A fitted model's guesses for possibly hypothetical materials (not simulated directly):

We ran ML-r²SCAN on Ca6ScIn2Ga3O15 (0001) (space group P-3) (from the bulk band edges) and found that its valence band maximum below the vacuum level is 5.79 eV.
When the (011) surface of Ra3Sr4O7 (space group Immm) (from the bulk band edges) is calculated with ML-HSE06, the valence band maximum below the vacuum level is 3.67 eV.
We ran ML-HSE06 on K2UI2Br4 (31-1) (space group C2/m) (from the bulk band edges) and found that its valence band maximum below the vacuum level is 6.71 eV.
When TlAl3As2Se2 (111) (space group P-4m2) (from the bulk band edges) is calculated with ML-HSE06, the valence band maximum below the vacuum level is 5.38 eV.
We ran ML-r²SCAN+rVV10 on Ca3Al4GaSb6P (110) (space group P-1) (from the bulk band edges) and found that its valence band maximum below the vacuum level is 4.34 eV.
When BaSi2O5 (100) (space group P-1) (from the bulk band edges) is calculated with ML-r²SCAN, the valence band maximum below the vacuum level is 6.35 eV.
We ran ML-HSE06 on Ca2HfSnN4 (111) (space group P2/m) (from the bulk band edges) and found that its valence band maximum below the vacuum level is 4.14 eV.
We ran ML-HSE06 on CaIn2As2 (10-14) (space group R-3m) (from the bulk band edges) and found that its valence band maximum below the vacuum level is 3.38 eV.
When LiScTi2O6 (010) (space group Pmc21) (from the bulk band edges) is calculated with ML-HSE06, the valence band maximum below the vacuum level is 8.32 eV.
We ran ML-r²SCAN on BaRa2Se3O9 (120) (space group Pmn21) (from the bulk band edges) and found that its valence band maximum below the vacuum level is 5.59 eV.
We ran ML-HSE06 on BaCaMgF6 (10-12) (space group P-31c) (from the bulk band edges) and found that its valence band maximum below the vacuum level is 9.78 eV.
We ran ML-HSE06 on the (101) surface of Ca2HfS4 (space group Pbam) (from the bulk band edges) and found that its valence band maximum below the vacuum level is 5.62 eV.